Surrogate-model predictions

| compound | symmetry | system | method | pair binding energy for neutral defects (positive if bound) [eV] |
|---|---|---|---|---|
| wurtzite GaN | P63mc | Y on Ga's site next to interstitial H | ML-HSE | 0.54 |